CdZnSe2 (space group No. 122), at a temperature of 300 K | ML-DFT-r2SCAN | κ_lat (c axis): 6 W/(m K)